Estimates from a network trained on simulations for possibly hypothetical materials (not first-principles results):

Task: estimate the ML-r2SCAN with HSE06 band edges result for a ZrGa2 contact on ZnTe(110) (remark: this method failed a lab check).
Answer: φ_Bn 1.0 eV

Q: What does ML-r2SCAN with HSE06 band edges give for a TiSb2 contact on ZnO(000-1) (remark: this method failed a lab check)?
A: The φ_Bn is 0.2 eV.

Task: estimate the ML-r2SCAN with HSE06 band edges result for a Ti2Pd contact on AlGaSb2(110) (remark: this method failed a lab check).
Answer: φ_Bn 0.3 eV

Task: estimate the ML-r2SCAN with HSE06 band edges result for a Zr3Si2 contact on GaN(10-10) (remark: this method failed a lab check).
Answer: φ_Bn 0.8 eV

Task: estimate the ML-r2SCAN with HSE06 band edges result for an Y2Au contact on Si(100) (remark: this method failed a lab check).
Answer: φ_Bn 0.1 eV

Q: What does ML-r2SCAN with HSE06 band edges give for FeCo2Ga on AlGaN2(10-10) (remark: this method failed a lab check)?
A: The φ_Bn is 1.9 eV.

Task: estimate the ML-r2SCAN with HSE06 band edges result for a ScCu contact on Si(111), with segregated Zn (remark: this method failed a lab check).
Answer: φ_Bn 0.3 eV

Q: What does ML-r2SCAN with HSE06 band edges give for a Zr3In contact on GaN(000-1) (remark: this method failed a lab check)?
A: The φ_Bn is 0.1 eV.

Task: estimate the ML-r2SCAN with HSE06 band edges result for a Sc3CoC4 contact on 4H-SiC(000-1) (remark: this method failed a lab check).
Answer: φ_Bn 1.1 eV

Task: estimate the ML-r2SCAN with HSE06 band edges result for an Au3In contact on Ge(110) (remark: this method failed a lab check).
Answer: φ_Bn 0.7 eV

Task: estimate the ML-r2SCAN with HSE06 band edges result for a NbH2 contact on Si(100), with segregated Mo (remark: this method failed a lab check).
Answer: φ_Bn 0.4 eV

Task: estimate the ML-r2SCAN with HSE06 band edges result for a Ta2C contact on ZnS(001) (remark: this method failed a lab check).
Answer: φ_Bn 0.9 eV

Task: estimate the ML-r2SCAN with HSE06 band edges result for a ScAs contact on ZnO(000-1) (remark: this method failed a lab check).
Answer: φ_Bn 0.2 eV

Q: What does ML-r2SCAN with HSE06 band edges give for an Y3Si5 contact on 6H-SiC(0001) (remark: this method failed a lab check)?
A: The φ_Bn is 0.8 eV.

Task: estimate the ML-r2SCAN with HSE06 band edges result for Au on AlN(10-10) (remark: this method failed a lab check).
Answer: φ_Bn 3.2 eV

Task: estimate the ML-r2SCAN with HSE06 band edges result for a NbN contact on c-BN(110) (remark: this method failed a lab check).
Answer: φ_Bn 3.3 eV